Fm-3m VN(100) on Pnma SrIn2O4(100)
functional: ML-r²SCAN+rVV10
shortest distance across: 1.92 Å

Os<sub>4</sub>NiIr<sub>3</sub> in #139
functional: ML-r2SCAN
elastic constant (C33): 576 GPa

K<sub>2</sub>Ga<sub>4</sub>Hg<sub>3</sub>GeSe<sub>8</sub> in #15
functional: ML-r²SCAN+rVV10
net magnetic moment: 0.000 μB per atom

Cr<sub>3</sub>Zr<sub>2</sub>TaN<sub>6</sub> in #12
functional: ML-r2SCAN
hydrostatic bulk modulus: 248 GPa

Ba<sub>6</sub>Sb<sub>3</sub>O<sub>2</sub> in #36, neutral V<sub>Ba</sub>
functional: ML-r²SCAN+rVV10
change of the net moment by a vacancy: -0.003 μB

InSTaO<sub>6</sub> in #102
functional: ML-r2SCAN
highest longitudinal phonon frequency at gamma: 1110 cm-1

Y5Sb3Br in P63/mcm
functional: ML-r²SCAN+rVV10
remark: probably metallic, and in good metals electrons carry most of the heat
minimum lattice thermal conductivity: 0.614 W/(m K)

Ta2RhPd in I4/mmm
functional: ML-r2SCAN
plasmonic quality −ε1/ε2 at 633 nm: 0.20

In<sub>0.3125</sub>Al<sub>0.5625</sub>Ga<sub>0.125</sub>N/GaN heterostructure, strained to AlN (0001)
functional: ML-HSE06 with spin–orbit coupling
estimated first layer's gap: 2.71 eV

LiBiS<sub>2</sub> in #2
functional: ML-r²SCAN shifted to the HSE06 gap
birefringence at 589 nm: 0.59

CoIr3 in P-6m2
functional: ML-r2SCAN
bulk over shear modulus: 2.15

FeHf<sub>6</sub>Pt in #123
functional: ML-r2SCAN
elastic constant (C12): 98 GPa